At the ML-DFT-HSE06 level, the (40-1) surface of Ag2VO2(NO4) (space group C2/m) (from the bulk band edges) shows an ionization potential (IP) of 7.6 eV.
At the ML-DFT-r2SCAN level, the Ta$_{3}$Al$_{3}$Sn$_{3}$S$_{2}$O$_{20}$(001) surface (space group #4) (from the bulk band edges) shows an ionization potential (IP) of 6.6 eV.
According to ML-DFT-HSE06, the ScAgS$_{2}$(100) surface (space group #62) (from the bulk band edges) has an ionization potential (IP) of 6.6 eV.
According to ML-DFT-r2SCAN, the Lu$_{4}$Hf$_{3}$O$_{12}$(010) surface (space group #2) (from the bulk band edges) has an ionization potential (IP) of 6.9 eV.